{"compound": "Al0.125Ga0.875N/In0.3125Ga0.6875N heterojunction grown on GaN(10−10)", "method": "ML-HSE06 + spin-orbit coupling", "remark": "this method failed a lab check", "valence band offset E_v(Al0.125Ga0.875N) − E_v(In0.3125Ga0.6875N) [eV]": -0.38}
{"compound": "crystalline Hf3NbN4 on amorphous Al2O3 with 7 O/nm² between them", "method": "ML-r²SCAN", "remark": "a learned potential made the glass; this method failed a lab check", "metal gate effective work function [eV]": 4.90}